Machine-learning estimates, not calculations

ML-predicted r2SCAN+rVV10 gives a film of P4₂/mnm RuO₂ (100) on I4/mmm VNi₃ (101) a work of interfacial separation of 5.19 J m⁻².

ML-predicted r2SCAN+rVV10 gives a film of Pm3̄m KNiF₃ (100) on Pnnm FeP₂ (101) a work of interfacial separation of 0.9 J m⁻².

ML-predicted r2SCAN+rVV10 predicts that Fd-3m Fe3O4(100) on Pa-3 PtAs2(100) (remark: this method failed a lab check: work of separation) has a work of interfacial separation of 1.82 J m⁻².

ML-predicted r2SCAN+rVV10 predicts that Pt₃Sn (111) on top of TiO₂ (100) (rutile structure) (remark: this method failed a lab check: a work of adhesion's change between two substrates) has a work of separation (WoS) of 0.55 J m⁻².

ML-predicted r2SCAN+rVV10 gives a film of I4/mmm TiAl₃ (112) on Pnma YScO₃ (100) (remark: this method failed a lab check: work of separation) a work of interfacial separation of 1.52 J m⁻².

ML-predicted r2SCAN+rVV10 gives a film of Fm3̄m Ni (110) on F4̄3m BeSe (110) (remark: this method failed a lab check: work of separation) a work of interfacial separation of 1.57 J m⁻².

ML-predicted r2SCAN+rVV10 predicts that Ti (0001) on top of Mo-terminated Mo₃Si (110) (A15 type) (remark: this method has passed no lab check, and failed one on pairs that react) has a work of separation (WoS) of 5.19 J m⁻².

ML-predicted r2SCAN+rVV10 predicts that a film of R3̄m Bi₄Se₃ (0001) on P6₃/m Si₃N₄ (0001) (remark: this method failed a lab check: work of separation) has a work of interfacial separation of 1.2 J m⁻².

ML-predicted r2SCAN+rVV10 gives a film of I4₁/amd Mo₂N (101) on P6₃mc MoN (112̄0) a work of interfacial separation of 4.69 J m⁻².

ML-predicted r2SCAN+rVV10 predicts that P63/mmc Ti2AlN(0001) on Cmcm Y3Ge4(001) has a work of interfacial separation of 3.43 J m⁻².

ML-predicted r2SCAN+rVV10 gives a film of Pm3̄m ZrRu (100) on R3̄m NaRhO₂ (101̄4) (remark: this method failed a lab check: work of separation) a work of interfacial separation of 4.44 J m⁻².

ML-predicted r2SCAN+rVV10 gives Rh (111) on top of TiSi-terminated Ti₅Si₃ (101̄1) (Mn5Si3 type) (remark: this method has passed no lab check, and failed one on pairs that react) a work of separation (WoS) of 5.11 J m⁻².

ML-predicted r2SCAN+rVV10 predicts that a film of Fm3̄m Pt (100) on Fm3̄m NiSi₂ (111) has a work of interfacial separation of 4.45 J m⁻².

ML-predicted r2SCAN+rVV10 predicts that a film of Pm3̄n V₃Sn (100) on P4₂/mnm TaO₂ (100) has a work of interfacial separation of 2.62 J m⁻².

ML-predicted r2SCAN+rVV10 predicts that a film of Pm3̄m VRh₃ (100) on Fm3̄m Au (110) has a work of interfacial separation of 3.65 J m⁻².

ML-predicted r2SCAN+rVV10 predicts that a film of Pm3̄n Nb₃Sn (110) on Fm3̄m PtIn₂ (110) has a work of interfacial separation of 3.25 J m⁻².

ML-predicted r2SCAN+rVV10 predicts that a film of Fm3̄m VH₂ (110) on Im3̄m Fe (100) has a work of interfacial separation of 4.08 J m⁻².

ML-predicted r2SCAN+rVV10 predicts that Pnma Ni3B(001) on P63/mmc Tm(10-11) has a work of interfacial separation of 4.29 J m⁻².

ML-predicted r2SCAN+rVV10 predicts that a film of P6/mmm ThNi₂ (0001) on Fm3̄m SrO (100) (remark: this method failed a lab check: work of separation) has a work of interfacial separation of 1.28 J m⁻².

ML-predicted r2SCAN+rVV10 gives a film of P6/mmm CoSn (101̄0) on I4/mmm Mn₂Au (001) a work of interfacial separation of 3.16 J m⁻².

ML-predicted r2SCAN+rVV10 predicts that a film of R3̄m RbTbSe₂ (112̄0) on R3m Sb₂TeSe₂ (0001) has a work of interfacial separation of 0.34 J m⁻².

ML-predicted r2SCAN+rVV10 gives Ni (001) on top of SiO₂ (100) (rutile structure) (remark: this method failed a lab check: a work of adhesion's change between two substrates) a work of separation (WoS) of 0.75 J m⁻².

ML-predicted r2SCAN+rVV10 predicts that Co (0001) on top of Y₂Si₂O₇ (111) (thortveitite type) (remark: this method failed a lab check: a work of adhesion's change between two substrates) has a work of separation (WoS) of 0.89 J m⁻².

ML-predicted r2SCAN+rVV10 predicts that a film of R3̄c NdAlO₃ (011̄2) on Cmce Bi₂TeO₆ (010) has a work of interfacial separation of 2.08 J m⁻².

ML-predicted r2SCAN+rVV10 predicts that a film of I4/mmm NbGa₃ (101) on Pm3̄m HfRu (110) has a work of interfacial separation of 3.73 J m⁻².

ML-predicted r2SCAN+rVV10 gives a film of P4/mbm Hf₃Ge₂ (111) on P6₃/mmc BaAgSb (101̄2) (remark: this method failed a lab check: work of separation) a work of interfacial separation of 1.86 J m⁻².

ML-predicted r2SCAN+rVV10 predicts that a film of C2/m Pt₃Si (101̄) on I4̄ Zr₃Te (110) has a work of interfacial separation of 5.23 J m⁻².

ML-predicted r2SCAN+rVV10 gives C2/m Ni3Sn4(001) on Im-3m Na(111) a work of interfacial separation of 1.06 J m⁻².

ML-predicted r2SCAN+rVV10 gives a film of P6₃/mmc Zr (0001) on R3c BiFeO₃ (112̄0) (remark: this method failed a lab check: work of separation) a work of interfacial separation of 4.58 J m⁻².

ML-predicted r2SCAN+rVV10 gives a film of P4₂/mnm RuO₂ (101) on Fm3̄m ScB₁₂ (111) a work of interfacial separation of 4.13 J m⁻².

ML-predicted r2SCAN+rVV10 predicts that a film of I4̄ Ni₃P (110) on R3̄m Bi₂Te₂Se (0001) (remark: this method failed a lab check: work of separation) has a work of interfacial separation of 0.84 J m⁻².

ML-predicted r2SCAN+rVV10 predicts that Pt (001) on top of Ta₂C (0001) (anti-CdI2 type) (remark: this method has passed no lab check, and failed one on pairs that react) has a work of separation (WoS) of 6.9 J m⁻².